Machine-learning estimates, not calculations

ML-predicted HSE06 gives the first-neighbour pair formed by Li occupying one Hf site and Cu at an interstitial site in monoclinic HfO2 (remark: shallow levels aren't counted) a transition level below conduction band (+1/0) of 4.84 eV.
ML-predicted HSE06 predicts that a complex of a Li_Zn substitution and a missing S atom in zinc-blende ZnS [F-43m] (remark: shallow levels aren't counted) has a transition level below conduction band (+1/-1) of 1.4 eV.
ML-predicted HSE06 predicts that the La_C-V_Si pair in 4H-SiC (remark: shallow levels aren't counted) has a transition level below conduction band (+3/+2) of 3.01 eV.